rhombohedral Sr3Mg3Al6VTe16 [R3, rhombohedral], tellurium vacancy (Vac_Te), growth conditions giving the lowest defect formation energy by ML-r²SCAN+rVV10 with HSE06 band edges (remark: further charges may be stable) => defect formation energy E^f for a mid-gap Fermi level 2.27 eV
orthorhombic YbFe2NiPd3Pt2(221) surface [Cmmm, orthorhombic] by ML-r2SCAN => r²SCAN adsorption energy of O -0.57 eV